The following values are all machine-learning estimates of the named functional's results, rather than calculations or measurements. Some random noise has been added.

The entry for substitutional Sn on the Si site paired with substitutional Cu on the Si site in zinc-blende SiGe (F-43m, alloy with ordered site occupancy) records the ML-DFT-HSE06 binding energy of the complex for neutral pair from neutral constituents (isolated defects minus complex) as 0.40 eV.
For reference, the ML-DFT-r2SCAN segregation energy (dopant energy at the best interface site minus that inside the semiconductor) for one Cl atom in an interstitial position at the junction of HfNi₂Si₂ (relaxed from COD 1539240) and Si (001) (remark: an idealized interface) is about -3.6 eV.
Turning to S on O's site next to interstitial H in β-Ga2O3 (C2/m), the ML-DFT-HSE06 pair binding energy (neutral defects, positive means attraction) amounts to about -1.11 eV.
In the case of YSi (111) coated with Cr (110), with 9.6 atoms of C per square nanometre at the boundary (remark: this method has passed no lab check, and failed one on pairs that react), the work of adhesion (energy per area to part the interface into relaxed surfaces, leaving the impurity where the energy is lower) from ML-r2SCAN+rVV10 is 2.8 J/m2.
The table lists the ML-DFT-r2SCAN segregation energy (negative when the best interface site is more stable than a site inside the semiconductor) for an extra Li atom between lattice sites at the interface that Si (110) forms with Zr₃Cu₄Si₂ (relaxed from COD 1539121) (remark: an idealized interface) as -0.9 eV.
ML-DFT-HSE06 predicts the pair binding energy (positive means attraction) for neutral defects for Auᵢ–Naᵢ in zinc-blende Si₀.₅Ge₀.₅ (ordered mixed crystal) to be about 1.2 eV.
System: a pair made of substitutional As on the Ge site and substitutional Pd on the Si site (AsGe–PdSi) in zinc blende Si₀.₅Ge₀.₅ (alloy in an ordered configuration); functional: ML-DFT-HSE06; complex binding energy (neutral defects, energy released on pairing): about 1.9 eV.
The value we adopt for the ML-DFT-HSE06 pair binding energy for neutral pair from neutral constituents (energy released on pairing) of a pair made of substitutional S on the Ge site and substitutional H on the Si site in zincblende Si0.5Ge0.5 (modeled as an ordered alloy) is about 2.7 eV.
With ML-DFT-HSE06, the binding energy (positive if they attract) (between neutral defects) for interstitial Co paired with a Hf monovacancy (Coᵢ–V(Hf)) in HfZrO₄ (Pc, no. 7, ordered alloy phase) is about 8.86 eV.
System: an interface holding 11.5 atoms of P per square nanometre between Cr (110) and baddeleyite-structured HfO₂ (-111) (remark: this method failed a lab check: a work of adhesion's change between two substrates); functional: ML-r2SCAN+rVV10; separation energy per unit area (after relaxation, impurity kept on the side that minimizes the energy): 1.0 J/m2.
The ML-DFT-HSE06 result for the binding energy (neutral pair from neutral constituents, positive if bound) of the S–Pt complex (S<sub>N</sub>–Pt<sub>i</sub>) in wurtzite GaN (P6<sub>3</sub>mc) is 1.2 eV.
At the ML-DFT-r2SCAN level, the segregation energy (negative when the best interface site is more stable than a site inside the semiconductor) for C occupying one Si site at the buried interface of Mo₂C (ζ-Fe2N type)-covered Si (110) (remark: an idealized interface) is -1.5 eV.
In the case of Si on Ce's site next to interstitial Nb in ceria (CeO2) (Fm-3m), the pair binding energy (neutral pair from neutral constituents, positive if bound) from ML-DFT-HSE06 is 2.9 eV.
Method: ML-DFT-HSE06; property: complex binding energy for neutral pair from neutral constituents (energy cost of separating the pair); structure: a complex of Li incorporated on the Zn sublattice and a Cu interstitial in zinc telluride ZnTe; value: 2.04 eV.
The ML-DFT-r2SCAN prediction for the segregation energy per dopant atom of ErAs on Si (001) with substitutional N at the interface (remark: an idealized interface) is about -2.2 eV.
Result for the Cu-Y pair (Cu_{Si}–Y_{Si}) in 4H-SiC, ML-DFT-HSE06 level, binding energy Eb for neutral pair from neutral constituents (energy released on pairing): 0.18 eV.
